{"compound": "BaErNaS3", "space_group": "No. 63", "system": "neutral vacancy on the Er sublattice (V_Er), Er-rich regime", "method": "ML-DFT-r2SCAN", "formation enthalpy [eV]": 9.6}
{"compound": "Ba3Gd4O9", "space_group": "R-3m", "system": "neutral O vacancy, O-rich", "method": "ML-DFT-r2SCAN", "formation enthalpy [eV]": 6.4}